A machine-learned model estimated all of the following values to approximate the stated functional; they are not calculations or measurements. Some random noise has been added.

Here the association energy for neutral pair from neutral constituents (positive = bound) for the S-Cl pair (SSi–ClSi) in diamond cubic silicon (Fd-3m, No. 227) is given by ML-hybrid DFT (HSE06) as 2.83 eV.
ML-hybrid DFT (HSE06) complex binding energy (neutral pair from neutral constituents, positive means attraction) for a complex of a Cu interstitial and a Ru interstitial in diamond cubic Si: 0.39 eV.
The interstitial trapping energy (energy before capture minus energy after, neutral charge states throughout) that ML-hybrid DFT (HSE06) assigns to interstitial N attached to the vacancy-dopant cluster GeV in diamond cubic Si (Fd-3m) is 4.1 eV.
The ML-hybrid DFT (HSE06) result for the complex binding energy (neutral defects, energy released on pairing) of Li on Ge's site next to interstitial B in zinc-blende SiGe (F-43m, an ordered alloy) is 5.1 eV.
Entry for substitutional Pd complexed with an interstitial Zn atom in diamond-cubic Ge: ML-hybrid DFT (HSE06) pairing energy for neutral defects (positive means attraction) = about 2.4 eV.
The value we adopt for the ML-hybrid DFT (HSE06) incremental interstitial binding energy of one S atom in an interstitial position bound to a monovacancy with three Al substituted in its first shell in diamond-cubic germanium (remark: all defects neutral) is 5.5 eV.
With the ML-hybrid DFT (HSE06) functional, the pair binding energy for neutral defects (positive = bound) for Sr on Ge's site next to interstitial N in zinc-blende SiGe (F-43m, an ordered alloy) works out to 2.7 eV.
Question: For O on Si's site next to interstitial B in zinc-blende SiGe (F-43m, an ordered alloy), what is the E$_{bind}$ (neutral pair from neutral constituents, energy cost of separating the pair) in ML-hybrid DFT (HSE06)? Answer: 4.1 eV.
When a vacant site bordered by four S in substitutional positions in diamond cubic Si (Fd-3m) after capturing the Al_i defect is treated with ML-hybrid DFT (HSE06), the trap binding energy (last interstitial only, all species neutral, positive if trapped) is 1.14 eV.
Checked the ML-hybrid DFT (HSE06) overall binding energy for a monovacancy with two Zn and one Se substituted in its first shell in diamond-cubic Ge (Fd-3m) (remark: all defects neutral) and got 4.4 eV.
At the ML-hybrid DFT (HSE06) level, the binding energy (energy cost of separating the pair) for neutral pair from neutral constituents for In on Si's site next to Ti on Si's site in diamond cubic Si (Fd-3m) is 0.3 eV.
In ML-hybrid DFT (HSE06), the total binding energy (energy released on assembling the neutral cluster from isolated neutral defects) associated with a single As2NV defect in diamond cubic silicon is 5.74 eV.
